Task: estimate the ML-r2SCAN+rVV10 result for Pb(111) on Ta3N5(110) (pseudobrookite structure) (remark: this method failed a lab check).
Answer: work of separation 0.66 J/m²

Q: What does ML-DFT-HSE06 give for ZnBiF6 [P-1]?
A: The electronic permittivity is 2.73.

Task: estimate the ML-DFT-HSE06 result for monoclinic C$_{12}$H$_{11}$Br$_{4}$NO$_{2}$ [P2$_{1}$].
Answer: electronic permittivity 2.88

Q: What does ML-r2SCAN+rVV10 give for C6H15AgF6N3P [P-1]?
A: The shear modulus is 6.9 GPa.

Q: What does ML-r2SCAN+rVV10 with HSE06 band edges give for P31c Si3N4(10-10) on R-3m KYS2(10-14)?
A: The valence offset (film less substrate) is -0.54 eV.

Task: estimate the ML-DFT-r2SCAN result for the (112) surface plane of tetragonal Zn$_{4}$AuPt$_{3}$ [P4/mmm].
Answer: work function 4.87 eV

Task: estimate the ML model of a learned potential result for glassy Ge$_{15}$As$_{40}$S$_{45}$.
Answer: density 3.31 g/cm³

Q: What does ML-HSE06, on the structure from r2SCAN give for tetragonal NiBa$_{4}$O$_{5}$ [P4/nmm]?
A: The electronic permittivity is 3.96.

Task: estimate the ML-r2SCAN+rVV10 result for I4/mcm Zr2Ni(211) on I-42d MgZrN2(110) (remark: this method failed a lab check).
Answer: work of separation 2.80 J/m²

Q: What does ML-DFT-r2SCAN give for a stack with a mixed oxide of yttrium (75%) and aluminum (25%) between amorphous SiO$_{2}$ and amorphous HfO$_{2}$ (remark: a learned potential made the glass; this method failed a lab check; the HfO2 is largely crystalline)?
A: The threshold shift is -0.288 V.

Q: What does ML-DFT-r2SCAN give for the (10-11) surface plane of rhombohedral TlRbO$_{2}$ [R-3m]?
A: The ionization energy is 3.64 eV.

Task: estimate the ML-r2SCAN+rVV10 with HSE06 band edges result for MoSSe monolayer (Se side down)/Pb (110) (remark: this method failed a lab check).
Answer: electron barrier 0.55 eV